Properties predicted by machine learning for real and hypothetical materials (not calculations)

ML-r2SCAN+rVV10 run on ordered MgTe0.75S0.25 [#160] (remark: without LO-TO splitting) finished: top optical phonon = 341 cm⁻¹
ML-r2SCANh run on ZnCu4(CN2)5 [#131] (remark: without LO-TO splitting) finished: top optical phonon = 2320 cm⁻¹
ML-r2SCAN run on ordered Ti0.625Hf0.375N [#166] (remark: without LO-TO splitting) finished: top optical phonon = 602 cm⁻¹
ML-r2SCAN+U run on CaCuO2 [#63] (remark: without LO-TO splitting) finished: top optical phonon = 608 cm⁻¹
ML-HSE06 run on RbGa(SeO4)2 [P-3m1] (remark: without LO-TO splitting) finished: top optical phonon = 1034 cm⁻¹
ML-r2SCAN run on LiHoZnMoN4 [#7] (remark: without LO-TO splitting) finished: top optical phonon = 877 cm⁻¹
ML-PBEsol+U run on ZnPtO3 [#63] (remark: without LO-TO splitting) finished: top optical phonon = 680 cm⁻¹
ML-r2SCAN run on VCrFeSi [#57] (remark: without LO-TO splitting) finished: top optical phonon = 407 cm⁻¹
ML-r2SCANh run on NaRaTiNbO6 [#62] (remark: without LO-TO splitting) finished: top optical phonon = 900 cm⁻¹
ML-r2SCAN run on C18H12N2S2 [#5] (remark: without LO-TO splitting) finished: top optical phonon = 3215 cm⁻¹
ML-r2SCAN run on Ag2HgGeSeS3 [#8] (remark: without LO-TO splitting) finished: top optical phonon = 372 cm⁻¹
ML-HSE06 run on RbYBi2Te2O11 [#15] (remark: without LO-TO splitting) finished: top optical phonon = 765 cm⁻¹
ML-r2SCAN run on Y2Sb7TeH21O27 [P-3m1] (remark: without LO-TO splitting) finished: top optical phonon = 3775 cm⁻¹
ML-PBEsol+U run on LiMgPO4 [Cmcm] (remark: without LO-TO splitting) finished: top optical phonon = 1092 cm⁻¹
ML-r2SCAN run on Li2CoIn [#216] (remark: without LO-TO splitting) finished: top optical phonon = 393 cm⁻¹
ML-r2SCAN run on CaSr2In6O12 [P-6] (remark: without LO-TO splitting) finished: top optical phonon = 617 cm⁻¹
ML-r2SCAN run on Mn20Se2S3N15 [P3] (remark: without LO-TO splitting) finished: top optical phonon = 657 cm⁻¹
ML-r2SCAN run on Y2HfB9 [#123] (remark: without LO-TO splitting) finished: top optical phonon = 1076 cm⁻¹
ML-r2SCAN+U run on Ra2LuTaO6 [#225] (remark: without LO-TO splitting) finished: top optical phonon = 797 cm⁻¹
ML-r2SCAN run on Cr2S3 [#148] (remark: without LO-TO splitting) finished: top optical phonon = 373 cm⁻¹
ML-r2SCAN+rVV10 run on Sn2O3(SeO4) [#31] (remark: without LO-TO splitting) finished: top optical phonon = 958 cm⁻¹
ML-r2SCAN+D4 run on Pb5HfSi4O15 [#1] (remark: without LO-TO splitting) finished: top optical phonon = 1050 cm⁻¹
ML-r2SCAN run on Zr10Bi6PtAu9 [#160] (remark: without LO-TO splitting) finished: top optical phonon = 188 cm⁻¹
ML-HSE06+D3 run on NaFeS2 [#140] (remark: without LO-TO splitting) finished: top optical phonon = 409 cm⁻¹